To the reader: each result here is what a machine-learned model estimates the named functional would give, not a calculation or measurement. Some random noise has been added.

Estimated pair dissociation energy (energy needed to split the neutral pair into isolated neutral defects) for the nearest-neighbour configuration of a single B interstitial and In on the Si sublattice in silicon (ML-HSE06): 2.1 eV.
What does ML-HSE06 give for the binding energy (cost of moving the two defects far apart, all species neutral) of a defect pair in SiGe, ordered as zinc blende (the real alloy is random) with the Se_Ge substitutional defect next to Hf on the Ge sublattice? about 0.70 eV.
Turning to Y on a host lattice site as a nearest neighbour of Br substituting for Ge in Ge, the ML-HSE06 neutral-state binding energy amounts to about 3.4 eV.
For the complex formed when the Ni interstitial joins a dopant-vacancy complex of composition Mg2V in Si (Fd-3m), the ML-HSE06 capture energy (drop in energy on adding one neutral interstitial to the neutral cluster) is about 2.1 eV.
The ML-HSE06 functional places the pair stabilization energy (energy saved by combining two neutral defects into a neutral complex) for a complex of a single vacancy and a single Cr interstitial at nearest-neighbour separation in germanium at 2.7 eV.
